# ML estimates for real and hypothetical materials

Crystal	Space group	Functional	Remark	top zone-centre optical mode [cm⁻¹]
InIrSiS4	No. 74	ML-DFT-r2SCAN	without LO-TO splitting	470
RbTmO2	No. 166	ML-r²SCAN+rVV10	without LO-TO splitting	498